Estimated by a model fitted to DFT

P63/mmc Ta2GaC(0001) on P-3m1 La2O3(0001)
functional: estimated r²SCAN+rVV10
remark: this method failed a lab check: work of separation
W_sep: 1.84 J m-2

P4/mbm Nb3Si2(110) on P4mm BaTiO3(110)
functional: estimated r²SCAN+rVV10
remark: this method failed a lab check: work of separation
W_sep: 2.13 J m-2